Surrogate-model predictions for materials that may not exist (not simulated directly):

Zn in Al at 700 K by ML-r2SCAN -> ΔG_seg at grain boundaries -0.2 eV
orthorhombic KFeSe2 (001) surface (space group Pbca) by ML-r2SCAN -> surface energy γ 0.2 J m⁻²
Y5Bi2Sb2 (space group C2/m) by ML-r²SCAN+rVV10 -> ħω_p 1.9 eV
melt-quenched amorphous Cu0.55Zr0.37W0.08 by ML-r2SCAN (remark: a learned potential made the glass; the modulus is about 15% above a fully relaxed glass's) -> Young's modulus 89 GPa